Approximate values from a learned model for materials that may not exist

Hf(0001) on TaSi2(0001) (C40 structure) | ML-r²SCAN+rVV10 (remark: this method failed a lab check) | ideal work of separation (W_sep): 4.6 J/m^2
Bi(0001) on TeO2(101) (paratellurite structure) | ML-r²SCAN+rVV10 (remark: this method failed a lab check) | ideal work of separation (W_sep): 0.3 J/m^2
ZnAl2O4(001)/Ta(110) interface | ML-r²SCAN+rVV10 (remark: this method failed a lab check) | ideal work of separation (W_sep): 1.5 J/m^2
Ir(111) on W2B(101) (CuAl2 structure) | ML-r²SCAN+rVV10 (remark: this method failed a lab check) | ideal work of separation (W_sep): 5.6 J/m^2
N-terminated tungsten carbide-type TaN(0001)/RuAl(110) interface | ML-r²SCAN+rVV10 (remark: this method failed a lab check) | ideal work of separation (W_sep): 4.2 J/m^2
Al3Sc(111) on LaB6(111) (calcium hexaboride structure) | ML-r²SCAN+rVV10 (remark: this method failed a lab check) | ideal work of separation (W_sep): 1.7 J/m^2
MgB2(10−11)/Bi(0001) interface | ML-r²SCAN+rVV10 (remark: this method failed a lab check) | ideal work of separation (W_sep): 0.9 J/m^2
Mo2N(001)/CuPd(110) interface | ML-r²SCAN+rVV10 (remark: this method failed a lab check) | ideal work of separation (W_sep): 3.3 J/m^2
PbF2(111)/CoAl(110) interface | ML-r²SCAN+rVV10 (remark: this method failed a lab check) | ideal work of separation (W_sep): 0.8 J/m^2
Rh(111) on TiC(110) (rock salt structure) | ML-r²SCAN+rVV10 (remark: this method failed a lab check) | ideal work of separation (W_sep): 5.3 J/m^2
NbB(010)/Fe(110) interface | ML-r²SCAN+rVV10 (remark: this method failed a lab check) | ideal work of separation (W_sep): 4.5 J/m^2
Mo2C(111)/Bi(0001) interface | ML-r²SCAN+rVV10 (remark: this method failed a lab check) | ideal work of separation (W_sep): 1.9 J/m^2